Predictions of a model fitted to DFT:

Fm-3m lanthanum bismuthide (100)/P21/c lanthanum disilicate (001) by ML-r2SCAN+rVV10 with HSE06 band edges (remark: this method failed a lab check) => φ_Bn 2.52 eV
Fd-3m TiW (111) [bcc (111)]/R-3m Ca2PI (0001), coincidence cell 2 by ML-r2SCAN+rVV10 with HSE06 band edges (remark: this method failed a lab check) => φ_Bn 0.74 eV
Pm-3m TbHg (111)/F-43m zinc selenide (110) by ML-r2SCAN+rVV10 with HSE06 band edges (remark: this method failed a lab check; 4f levels left out) => φ_Bn 0.59 eV
I-43d yttrium sesquicarbide (100)/F-43m zinc oxide (100) by ML-r2SCAN+rVV10 with HSE06 band edges (remark: this method failed a lab check) => φ_Bn -0.04 eV
I41/amd yttrium disilicide (001)/F-43m silver iodide (100) by ML-r2SCAN+rVV10 with HSE06 band edges (remark: this method failed a lab check) => φ_Bn 1.33 eV
P63/mmc cadmium (0001)/C2/c Ba2ZnO3 (001), coincidence cell 2 by ML-r2SCAN+rVV10 with HSE06 band edges (remark: this method failed a lab check) => φ_Bn 1.53 eV
Fm-3m cobalt (110)/I-42d copper aluminum diselenide (101) by ML-r2SCAN+rVV10 with HSE06 band edges (remark: this method failed a lab check) => φ_Bn 1.26 eV
P42/mnm iridium oxide (101)/I-42m Cu2ZnSiTe4 (001) by ML-r2SCAN+rVV10 with HSE06 band edges (remark: this method failed a lab check) => φ_Bn 0.56 eV
Pm-3m TiRu (100)/Pnma germanium monosulfide (100) by ML-r2SCAN+rVV10 with HSE06 band edges (remark: this method failed a lab check) => φ_Bn 0.56 eV
Pmmn Cu3Sn (021)/Pnnm platinum dioxide (100) by ML-r2SCAN+rVV10 with HSE06 band edges (remark: this method failed a lab check) => φ_Bn 0.97 eV
Pnma SRO (100)/I41/a calcium tungstate (112) by ML-r2SCAN+rVV10 with HSE06 band edges (remark: this method failed a lab check) => φ_Bn 1.93 eV
P42/mnm MoO2(001) on Pnma GeS(001) by ML-r2SCAN+rVV10 with HSE06 band edges (remark: this method failed a lab check) => φ_Bn 1.07 eV
Pm-3m MgAu(110) on P63/mmc InN(0001), fit 2 by ML-r2SCAN+rVV10 with HSE06 band edges (remark: this method failed a lab check) => φ_Bn -0.53 eV
P63/mmc hafnium (10-10)/F-43m TiPtSn (100) by ML-r2SCAN+rVV10 with HSE06 band edges (remark: this method failed a lab check) => φ_Bn 0.69 eV
Fd-3m TiW (100) [bcc (100)]/P-3m1 CaMg2Sb2 (0001) by ML-r2SCAN+rVV10 with HSE06 band edges (remark: this method failed a lab check) => φ_Bn 0.26 eV
P63/mmc NbSe2(0001) on Fm-3m CaF2(111), fit 2 by ML-r2SCAN+rVV10 with HSE06 band edges (remark: this method failed a lab check) => φ_Bn 5.43 eV
P63/mmc magnesium (10-10)/P4mm barium titanate (100) by ML-r2SCAN+rVV10 with HSE06 band edges (remark: this method failed a lab check) => φ_Bn 0.04 eV
R-3m Sb(0001) on Fm-3m PbSe(110) by ML-r2SCAN+rVV10 with HSE06 band edges (remark: this method failed a lab check) => φ_Bn -0.19 eV
I4/mmm indium (101)/R-3m gallium germanium telluride (0001) by ML-r2SCAN+rVV10 with HSE06 band edges (remark: this method failed a lab check) => φ_Bn 0.20 eV
Fm-3m calcium (111)/P21/c tantalum oxynitride (11-1) by ML-r2SCAN+rVV10 with HSE06 band edges (remark: this method failed a lab check) => φ_Bn 0.31 eV
Fm-3m cobalt disilicide (111)/R-3c lanthanum aluminate (01-12) by ML-r2SCAN+rVV10 with HSE06 band edges (remark: this method failed a lab check) => φ_Bn 2.20 eV
C2/m niobium ditelluride (10-1)/Cmc21 strontium pyroniobate (010) by ML-r2SCAN+rVV10 with HSE06 band edges (remark: this method failed a lab check) => φ_Bn 1.31 eV
P-6m2 NbN(10-11) on P4/nmm WO3(001) by ML-r2SCAN+rVV10 with HSE06 band edges (remark: this method failed a lab check) => φ_Bn -0.98 eV
Pm-3m AuZn(110) on P4/nmm CaHCl(001) by ML-r2SCAN+rVV10 with HSE06 band edges (remark: this method failed a lab check) => φ_Bn 2.29 eV